compound & symmetry & system & functional & remark & result \\
\hline
rhombohedral strontium nitride bromide (0001)/titanium dioxide (110) (P42/mnm) stack & - & - & ML-r²SCAN+rVV10 & this method failed a lab check & ideal work of separation (W_sep) 0.4 J/m^2 \\
Hf4WC5 & I4/m, No. 87 & V_{C} (q = 0) defect, C-rich limit & ML-r²SCAN & - & formation energy E_f 0.6 eV \\
rhombohedral CaPdF6(01-12)/tetragonal tantalum dioxide (100) stack & - & - & ML-r²SCAN+rVV10 & this method failed a lab check & ideal work of separation (W_sep) 3.2 J/m^2 \\
Pr9Gd2Bi5O24 & Ia-3 & - & ML-HSE06 & 4f levels left out & estimated E_gap 3.7 eV \\
Ir3Y & Pmmn, No. 59 & (001) face & ML-r²SCAN & - & surface energy γ 1.9 J/m^2 \\
LiGe5Rh5Au & P4/m, No. 83 & (001) face & ML-r²SCAN & - & surface energy γ 0.9 J/m^2 \\
KTa0.25Sb0.75O3/calcium stannate, strained to BaSnO3 (001) & - & - & an ML model of a dielectric-dependent hybrid + spin-orbit coupling & this method failed a lab check & conduction band discontinuity ΔEc (positive if higher in CaSnO3) 1.4 eV \\
AuGa2 on O-terminated diamond(111) & - & - & ML-r²SCAN & - & interfacial energy -3.4 J/m^2 \\